Every entry in this file is a machine-learned estimate of what the listed functional would return, not a calculated or measured result. Some random noise has been added.

Within surrogate DFT-r2SCAN, the interface segregation energy (referenced to the dopant inside the semiconductor, negative if the best interface site attracts it) for one Sb atom in place of a host Ge atom in the interfacial region of Er5Si3/Ge (001) (remark: an idealized interface) comes to -1.21 eV.
If you need the segregation energy for the O_i defect at the interface of Zr (hcp) on Ge (001) (remark: an idealized interface), surrogate DFT-r2SCAN gives -2.70 eV.
Method: surrogate DFT-r2SCAN; property: best-site segregation energy (interface minus semiconductor interior); structure: Mg on the Si sublattice at the plane of contact between Nb6C5 and Si (111) (remark: an idealized interface); value: about -3.6 eV.
Note that the surrogate DFT-r2SCAN segregation energy for interstitial H at the interface that Si (001) forms with a-In0.9P0.1O1.6 (remark: an idealized interface; a learned potential made the glass) is about -1.7 eV.
At the surrogate DFT-r2SCAN level, the interface segregation energy (lowest-energy interface site minus semiconductor bulk site) for the W_i defect where Pd (fcc) meets Si (001) (remark: an idealized interface) is -1.99 eV.
If surrogate DFT-r2SCAN is used for the CaGe2/Si (111) interface with W at an interstitial site (remark: an idealized interface), the resulting minimum segregation energy (interface minus semiconductor interior, at the most favourable site) is -0.60 eV.
In surrogate DFT-r2SCAN, the interfacial segregation energy associated with substitutional Al on the Ge site at the interface between Os and Ge (111) (remark: an idealized interface) is about -0.9 eV.
Entry for one S atom in an interstitial position at the interface between CoSi2 (fluorite type) and Ge (110) (remark: an idealized interface): surrogate DFT-r2SCAN dopant segregation energy (positive if the dopant prefers the semiconductor interior to every interface site) = -1.19 eV.
The value we adopt for the surrogate DFT-r2SCAN interface segregation energy of an interface between Ti and Si (001) containing interstitial Na (remark: an idealized interface) is about -2.33 eV.
The table lists the surrogate DFT-r2SCAN dopant segregation energy (best interface site relative to the semiconductor interior, negative if the interface is preferred) for an interstitial Sc atom at an interface site in the GdSi (FeB type)/SiGe (001) stack (remark: an idealized interface) as -2.0 eV.
